Learned estimates of DFT results for known or invented materials (not calculations):

ML-r2SCAN run on Cu3KSe5Tm2 (Cmcm), neutral Se-site vacancy, Se-rich finished: defect formation energy = 3.29 eV
ML-r2SCAN+U run on CrNaO6Si2 (P21/c), neutral O-site vacancy, O-rich finished: defect formation energy = 5.87 eV
ML-r2SCAN run on AlC5TaV2Zr3 (Imm2), neutral C-site vacancy, C-rich finished: defect formation energy = 1.58 eV
ML-r2SCAN+rVV10 run on CaRuZn (C2/m), neutral Zn-site vacancy, Zn-rich finished: defect formation energy = 1.45 eV
ML-r2SCAN run on Dy11Y5O24 (P1), neutral O vacancy, O-rich finished: defect formation energy = 6.78 eV
ML-r2SCAN+rVV10 run on Mg5STe4 (I-4), neutral S-site vacancy, S-rich finished: defect formation energy = 4.67 eV
ML-r2SCAN run on Ca2P5W2 (C2/m), neutral P-site vacancy, P-rich finished: defect formation energy = 1.30 eV
ML-r2SCAN run on B6HfW (P63/mmc), neutral B-site vacancy, B-rich finished: defect formation energy = 0.68 eV
ML-r2SCAN run on Mn4Pt (I4/m), neutral Mn-site vacancy, Mn-rich finished: defect formation energy = 1.52 eV
ML-r2SCAN+rVV10 run on AgO4Tl2V (Fddd), neutral Ag-site vacancy, Ag-rich finished: defect formation energy = 1.22 eV
ML-r2SCAN run on NbSV2 (Cmcm), neutral S-site vacancy, S-rich finished: defect formation energy = 3.97 eV
ML-r2SCAN run on GaPd4Sn2Sr (R-3m), neutral Sn-site vacancy, Sn-rich finished: defect formation energy = 1.66 eV
ML-r2SCAN run on CdO3Sn (R-3), neutral O-site vacancy, O-rich finished: defect formation energy = 3.96 eV
ML-r2SCAN run on Ra2Se15O32 (R-3), neutral O vacancy, O-rich finished: defect formation energy = 1.58 eV
ML-r2SCAN+U run on MoNiO6Sr2 (Fm-3m), neutral Mo-site vacancy, Mo-rich finished: defect formation energy = 13.44 eV
ML-r2SCAN run on InNbO6Sr2 (C2/m), neutral Sr-site vacancy, Sr-rich finished: defect formation energy = 9.65 eV
ML-r2SCAN+rVV10 run on PoRb2Se2Ti (C2/m), neutral Se-site vacancy, Se-rich finished: defect formation energy = 4.07 eV
ML-r2SCAN run on Co2Si2Zr (I4/mmm), neutral Co-site vacancy, Co-rich finished: defect formation energy = 1.63 eV
ML-r2SCAN run on CuAlSe2 (I-42d), neutral Cu vacancy, Cu-rich finished: defect formation energy = 0.20 eV
ML-r2SCAN run on AlLaSi (P-62m), neutral Al-site vacancy, Al-rich finished: defect formation energy = 0.96 eV
ML-r2SCAN run on SrTiO3 (Pnma), neutral O vacancy, O-rich finished: defect formation energy = 5.34 eV
ML-r2SCAN run on O14RhRu4Zr3 (C2), neutral O-site vacancy, O-rich finished: defect formation energy = 3.75 eV
ML-r2SCAN run on K7NbNiO25S6 (C2), neutral Nb-site vacancy, Nb-rich finished: defect formation energy = 14.67 eV
ML-r2SCAN run on B2NbNi2 (I4/mmm), neutral Ni-site vacancy, Ni-rich finished: defect formation energy = 1.80 eV
ML-r2SCAN+rVV10 run on Ba2CdSe3 (Pnma), neutral Ba vacancy, Ba-rich finished: defect formation energy = 7.12 eV
ML-r2SCAN run on LiMn2N3 (P-3m1), neutral N-site vacancy, N-rich finished: defect formation energy = 0.57 eV
ML-r2SCAN run on AuInS5Ti (Pnma), neutral S-site vacancy, S-rich finished: defect formation energy = 0.54 eV
ML-r2SCAN run on Th3Re10N20 (Pnnm), neutral N vacancy, N-rich finished: defect formation energy = 0.70 eV
ML-r2SCAN run on B2GeMgO6 (C2/c), neutral O-site vacancy, O-rich finished: defect formation energy = 5.32 eV
ML-r2SCAN run on Y2HfAs3 (I4/mmm), neutral Hf vacancy, Hf-rich finished: defect formation energy = 2.45 eV
ML-r2SCAN+rVV10 run on Li2O4Te (Pbcn), neutral O-site vacancy, O-rich finished: defect formation energy = 2.24 eV
ML-r2SCAN+rVV10 run on BS2Tl (R-3m), neutral B-site vacancy, B-rich finished: defect formation energy = 2.81 eV